# Approximate values from a learned model (not simulated directly)

* monolayer PtTe2 on Rh(100): ML-r²SCAN+rVV10 unrelaxed work of separation 2.18 J/m²
* PbRuZn5 (P4/mmm, #123): ML-r²SCAN energy of formation 0.03 eV per atom